Note: every value here is a machine-learned estimate of the named method's result; none was calculated or measured. Some random noise has been added.

Going by estimated r2SCAN, the bulk-to-interface transfer energy (dopant energy at the best interface site minus that in the semiconductor) for the W (bcc)/Si(110) heterointerface hosting Al substituting for Si (remark: an idealized interface) should be -0.90 eV.
Modelling Gd5Si3 on Si(111) with an interstitial Ti atom at the interface (remark: an idealized interface) with estimated r2SCAN, one finds that the segregation energy (final minus initial energy as the dopant leaves the semiconductor interior for the best interface site) is -2.2 eV.
Density functional theory with estimated r2SCAN puts the segregation energy (minimum dopant energy over interface sites minus its energy within the semiconductor) for NbB on Si(001) with Ti at an interstitial site at the interface (remark: an idealized interface) at -2.4 eV.
Density functional theory with estimated r2SCAN puts the segregation energy (minimum dopant energy over interface sites minus its energy within the semiconductor) for the N-on-Si substitution at the plane of contact between Hf2Si and SiGe(001) (remark: an idealized interface) at about -4.7 eV.
With the estimated r2SCAN functional, the segregation energy (final minus initial energy as the dopant leaves the semiconductor interior for the best interface site) for the Ti interstitial at the interface between YCu2 and Ge(001) (remark: an idealized interface) works out to -2.4 eV.
Estimated r2SCAN solute segregation energy (energy with the dopant at its preferred interface site less that with it in the semiconductor) for a single N atom replacing Si at the buried interface of ErAs-covered Si(001) (remark: an idealized interface): -2.36 eV.
Within the estimated r2SCAN approximation, the segregation energy (energy change on moving the dopant from inside the semiconductor to its most stable interface site) for NbGe2 (CrSi2 type) on Si(001) with Ge occupying one Si site at the interface (remark: an idealized interface) takes the value 0.03 eV.
If you need the dopant segregation energy (best interface site relative to the semiconductor interior, negative if the interface is preferred) for interstitial S in the interfacial region of CoSi2/Ge(111) (remark: an idealized interface), estimated r2SCAN gives -1.08 eV.
Our estimated r2SCAN estimate of the bulk-to-interface segregation energy for O at an interstitial site at the interface of CuAl on Si(110) (remark: an idealized interface) is -1.2 eV.
Our estimated r2SCAN estimate of the dopant segregation energy (positive if the dopant prefers the semiconductor interior to every interface site) for the PtGe/Si(111) heterointerface hosting interstitial B (remark: an idealized interface) is about -2.32 eV.
Modelling interstitial Pd at the boundary between Si(001) and a film of Li (remark: an idealized interface) with estimated r2SCAN, one finds that the segregation energy (dopant energy at the best interface site minus that inside the semiconductor) is -2.04 eV.
For the Se_Si substitutional defect at the junction of Rh2Sb and Si(001) (remark: an idealized interface), the interface segregation energy (referenced to the dopant inside the semiconductor, negative if the best interface site attracts it) expected from estimated r2SCAN is -1.6 eV.
With the estimated r2SCAN functional, the segregation energy (minimum dopant energy over interface sites minus its energy within the semiconductor) for Sb on the Ge sublattice at the interface that Ge(111) forms with Y3Si5 (remark: an idealized interface) works out to -0.9 eV.
Question: For the NbB/Si(001) interface with the Sc interstitial (remark: an idealized interface), what is the best-site segregation energy in estimated r2SCAN? Answer: -3.3 eV.
